ML estimates (not calculations)

[ML-HSE06 + SOC] InAs/In0.625Al0.375As0.75Sb0.25, coherently strained to (001)-oriented GaAs (remark: this method failed a lab check): hole barrier from the first layer into the second = -0.10 eV
[ML-r²SCAN] stack with a mixed oxide of tin (75%) and dysprosium (25%) between amorphous SiO2 and amorphous HfO2 (remark: a learned potential made the glass; this method failed a lab check; the HfO2 is largely crystalline): threshold shift = -0.101 V